Within ML-r2SCAN meta-GGA, the (30-1) surface of FeMo2S4 (C2/c, #15) (from the bulk band edges) is found to have a VBM depth below vacuum of 4.89 eV. TaCoSi2 (Cmmm, #65) was studied in ML-r2SCAN meta-GGA, where its G-modulus equals 130 GPa. 1L-MoSe2/ZrSiSe was studied in ML-r2SCAN+rVV10, where its unrelaxed W_sep equals 0.29 J m⁻². Within ML-HSE06 + spin-orbit coupling, InP/Cd0.5625Mg0.4375Te on ZnTe(001) (remark: this method failed a lab check) is found to have a ΔE_v (InP relative to Cd0.5625Mg0.4375Te) of -0.14 eV.